Surrogate-model predictions

At the ML-r2SCAN+rVV10 level, K(110) on TiSi2(111) (C49 structure) (remark: this method has passed no lab check, and failed one on pairs that react) shows a work of separation of 1.03 J m-2.
At the ML-r2SCAN+rVV10 level, Pt(111) [Fm-3m]/AuZn(100) [Pm-3m] shows a work of separation of 3.77 J m-2.
According to ML-r2SCAN+rVV10, ZrH2(101) [I4/mmm]/CoSi2(110) [Fm-3m] has a work of separation of 2.78 J m-2.
At the ML-r2SCAN+rVV10 level, RbHgF3(110) [Pm-3m]/Ca3SiO(100) [Pnma] shows a work of separation of 3.13 J m-2.
According to ML-r2SCAN+rVV10, PtS(101) [P42/mmc]/BaMg2Bi2(0001) [P-3m1] has a work of separation of 1.3 J m-2.
According to ML-r2SCAN+rVV10, Zr(0001)/CaMoO4(001) (remark: this method failed a lab check: a work of adhesion's change between two substrates) has a work of separation of 2.79 J m-2.
According to ML-r2SCAN+rVV10, Pnma IrGe(001) on Pm-3m SrMg(100) has a work of separation of 2.79 J m-2.
At the ML-r2SCAN+rVV10 level, MgAu(111) [Pm-3m]/RuAl2(001) [Fddd] (remark: this method failed a lab check: work of separation) shows a work of separation of 2.43 J m-2.
At the ML-r2SCAN+rVV10 level, HfIr3(100) [Pm-3m]/SnO2(100) [P42/mnm] (remark: this method failed a lab check: work of separation) shows a work of separation of 3.24 J m-2.
According to ML-r2SCAN+rVV10, TaGe2(10-10) [P6222]/Ta3B2(100) [P4/mbm] has a work of separation of 4.34 J m-2.
According to ML-r2SCAN+rVV10, V3B2(100) [P4/mbm]/Ga2Te5(121) [I4/m] (remark: this method failed a lab check: work of separation) has a work of separation of 3.12 J m-2.
According to ML-r2SCAN+rVV10, Pm-3m ThTe(111) on P-3m1 CaO2H2(0001) (remark: this method failed a lab check: work of separation) has a work of separation of 0.84 J m-2.
According to ML-r2SCAN+rVV10, Y2BiO2(001) [I4/mmm]/Cu2ZnSnS4(001) [I-4] (remark: this method failed a lab check: work of separation) has a work of separation of 3.08 J m-2.
According to ML-r2SCAN+rVV10, MoB2(10-14) [R-3m]/Fe2B(101) [I4/mcm] has a work of separation of 3.84 J m-2.
At the ML-r2SCAN+rVV10 level, TmIn3(100) [Pm-3m]/TaRu(111) [P4/mmm] shows a work of separation of 3.47 J m-2.
According to ML-r2SCAN+rVV10, HfB2(10-11) [P6/mmm]/Sn(101) [I41/amd] has a work of separation of 2.04 J m-2.
At the ML-r2SCAN+rVV10 level, P63mc CdS(0001)B on P-3m1 La2O2S(0001) shows a work of separation of 0.78 J m-2.
At the ML-r2SCAN+rVV10 level, Pm-3m YbIn(100) on I4/mcm Cr5B3(112) shows a work of separation of 2.9 J m-2.
According to ML-r2SCAN+rVV10, SrHg(111) [Pm-3m]/In(001) [I4/mmm] has a work of separation of 1.53 J m-2.
At the ML-r2SCAN+rVV10 level, YGa2(11-20) [P6/mmm]/Ba2ZnSb2(010) [Ibam] (remark: this method failed a lab check: work of separation) shows a work of separation of 0.97 J m-2.
At the ML-r2SCAN+rVV10 level, Tm(0001) [P63/mmc]/GaN(111)A [F-43m] (remark: this method failed a lab check: work of separation) shows a work of separation of 3.99 J m-2.
At the ML-r2SCAN+rVV10 level, Fm-3m CaS(100) on F-43m ScAuSn(100) shows a work of separation of 0.71 J m-2.
According to ML-r2SCAN+rVV10, PtS2(0001) [P-3m1]/ScPdSb(110) [F-43m] has a work of separation of 1.07 J m-2.
At the ML-r2SCAN+rVV10 level, FeRh(100) [Pm-3m]/HfO2(111) [Fm-3m] (remark: this method failed a lab check: work of separation) shows a work of separation of 1.83 J m-2.
According to ML-r2SCAN+rVV10, Nb5Te4(100) [I4/m]/MoN(11-20) [P63mc] has a work of separation of 1.67 J m-2.
According to ML-r2SCAN+rVV10, ScSb(100) [Fm-3m]/ScPtSb(100) [F-43m] (remark: this method failed a lab check: work of separation) has a work of separation of 1.39 J m-2.
At the ML-r2SCAN+rVV10 level, Al4C3(0001) [R-3m]/CaPtF6(01-12) [R-3] shows a work of separation of 1.22 J m-2.
According to ML-r2SCAN+rVV10, CuAu(101)/ZrC(001) (remark: this method has passed no lab check, and failed one on pairs that react) has a work of separation of 2.13 J m-2.
According to ML-r2SCAN+rVV10, Nb4N5(100) [I4/m]/ThRh3(100) [Pm-3m] has a work of separation of 3.48 J m-2.
According to ML-r2SCAN+rVV10, Ar(111) [Fm-3m]/TiO2(100) [P42/mnm] has a work of separation of 0.15 J m-2.
According to ML-r2SCAN+rVV10, CoSn2(100) [I4/mcm]/ScPt(110) [Pm-3m] has a work of separation of 1.93 J m-2.
At the ML-r2SCAN+rVV10 level, Bi(01-12) [R-3m]/MgWO4(010) [P2/c] (remark: this method failed a lab check: work of separation) shows a work of separation of 0.29 J m-2.